Approximate values: calculated results with some random noise added.

In approximate r²SCAN+rVV10 with HSE06 band edges, the conduction band offset ΔE_c (positive if lower in MoSe2) associated with MoSSe on MoSe2 is 0.43 eV.
Method: approximate DFT (r2SCAN); property: migration barrier ΔE_m in all three dimensions (upper limit); structure: Au migration by the interstitial mechanism in SnO2 (P42/mnm, rutile, charge +3); value: about 1.0 eV.
Checked the approximate hybrid DFT (HSE06) pairing energy (neutral defects, energy released on pairing) for interstitial H complexed with K at the Sn position in alpha-stannous oxide and got 1.73 eV.
We consider Sr at the Zr position complexed with La at the Zr position in monoclinic zirconium dioxide, for which the approximate hybrid DFT (HSE06) pairing energy (La_Zr[1-] + Sr_Zr[2-] -> (La_Zr–Sr_Zr)[3-], energy released on pairing) is about -0.4 eV.
Note that the approximate DFT (r2SCAN) migration energy barrier along the [0 0 1] direction for interstitial P (P_i) diffusion in stannic oxide (SnO2) (P42/mnm, no. 136, rutile, q = +3) (remark: At the lowest form or the saddle a carrier is only weakly bound, and spreads over much of the supercell) is about 1.6 eV.
In this work, the valence band offset ΔE_v (positive if lower in β-Al0.5In0.25Ga1.25O3) for the β-Al1.25In0.5Ga0.25O3–β-Al0.5In0.25Ga1.25O3 heterointerface, strained to β-Ga2O3 (−201) (remark: this method failed a lab check: barrier for holes) at the approximate dielectric-dependent hybrid+SOC level is about -0.14 eV.
For the change in band lineup (In0.5Al0.5As minus InP) for a substitutional B impurity (Al or In site) at the In0.5Al0.5As/InP(001) interface (1.43×10¹⁴ per cm²), the approximate hybrid DFT (HSE06) value is about 0.0 eV.
Result for monolayer MoSSe (Se side down) on RuAl(110), approximate r²SCAN+rVV10 level, unrelaxed work of separation W_sep: 1.45 J m⁻².
For a substitutional Mn impurity (Ga or In site) at the In0.25Ga0.75As/GaAs(001) interface (1.56×10¹⁴ per cm²), approximate hybrid DFT (HSE06) gives the segregation energy E_seg from the GaAs interior as -0.2 eV.
The approximate DFT (r2SCAN) data give the lowest obtained energy ΔE_min at 3.73 Å defect spacing and charge +2, measured from the closest-pair configuration for an O monovacancy complexed with Zr at the Hf position in monoclinic hafnia as about -0.1 eV.
Using approximate hybrid DFT (HSE06), we find that the segregation energy E_seg from the Si0.25Ge0.75 interior for Ge on (001)-oriented Si0.25Ge0.75 with Sn occupying Ge or Si lattice sites at the interface (1.59×10¹⁴ per cm²) (remark: the alloy is an ordered stand-in) is -0.03 eV.
If approximate DFT (r2SCAN) is used for V_Ni-mediated Zn_Ni diffusion in nickel (Ni) (Fm-3m, no. 225, fcc), the resulting activation energy of diffusion is 2.83 eV.
The approximate DFT (r2SCAN) value of the activation energy of diffusion for Sn migration by the vacancy mechanism in Rh (Fm-3m, fcc, on Rh's site, paired with a vacancy of Rh) is 3.50 eV.
The approximate r²SCAN with hybrid band edges prediction for the conduction band offset (barrier for electrons) of amorphous Zr0.6Ge0.4O2 on 3C-SiC (remark: a learned potential made the glass; this method failed its lab check) is 1.66 eV.
